In place of calculations or measurements, all entries below give a machine-learned model's estimate of what the named method would yield. Some random noise has been added.

Note on one Al atom in place of a host Si atom at the boundary between SiGe(110) and a film of GdSi (remark: an idealized interface): segregation energy (minimum dopant energy over interface sites minus its energy within the semiconductor) with ML-r2SCAN is -0.10 eV.
The pair dissociation energy (energy needed to split the neutral pair into isolated neutral defects) that ML-HSE06 assigns to the centre in bixbyite Sc2O3 resulting from the capture of the Pt interstitial by the O monovacancy is about 4.2 eV.
Density functional theory with ML-HSE06 puts the pair dissociation energy (energy needed to split the neutral pair into isolated neutral defects) for the Fe_i defect paired with the H-on-N substitution at nearest-neighbour distance in bulk hexagonal BN at 5.3 eV.
For the dopant segregation energy of an interstitial B atom at the Si(110) face beneath a layer of Ti3Ir (remark: an idealized interface), ML-r2SCAN yields -4.17 eV.
The entry for an interstitial O atom at the interface that Si(110) forms with SrGe (remark: an idealized interface) records the ML-r2SCAN interface segregation energy (referenced to the dopant inside the semiconductor, negative if the best interface site attracts it) as about -2.0 eV.
Within ML-HSE06, the total complex binding energy (summed formation energies of the neutral constituents minus that of the neutral cluster) for a dopant-vacancy complex of composition P2SbV in Si (Fd-3m) comes to 5.2 eV.
Question: For Mg on a host lattice site directly beside Fe at an interstitial site in Si (Fd-3m) (remark: all defects neutral), what is the defect-defect binding energy in ML-HSE06? Answer: about 2.0 eV.
The table lists the ML-r2SCAN segregation energy (dopant energy at the best interface site minus that inside the semiconductor) for interstitial Cu where YGe (CrB type) meets Si(111) (remark: an idealized interface) as about -2.0 eV.
With exchange and correlation described by ML-HSE06, the defect-pair binding energy (all species neutral, positive for attraction) for a complex of a single H interstitial and Fe at a site normally held by Ge at nearest-neighbour separation in Ge (Fd-3m) is 1.73 eV.
For the complex formed when an extra O atom between lattice sites joins a vacant site bordered by two C in substitutional positions in silicon (remark: all defects neutral), ML-HSE06 gives the stepwise interstitial binding energy as 2.9 eV.
When Br substituting for O adjacent to the S-on-O substitution in anatase TiO2 is treated with ML-HSE06, the neutral complex binding energy is about 0.4 eV.
With exchange and correlation described by ML-r2SCAN, the segregation energy (dopant energy at the best interface site minus that inside the semiconductor) for an interface between PtGe2 and Si(110) containing Ga on the Si sublattice (remark: an idealized interface) is about -0.4 eV.
ML-r2SCAN+rVV10 relaxed separation work for the La(111)/TiN(001) (rock salt structure) stack with N at a dose of 7.3e14 cm^-2 between the layers (remark: this method has passed no lab check, and failed one on pairs that react): 0.63 J/m².
The ML-r2SCAN data give the interfacial dopant segregation energy for an interface between Cr (bcc) and SiGe(001) containing a single Zn atom replacing Si (remark: an idealized interface) as -0.9 eV.
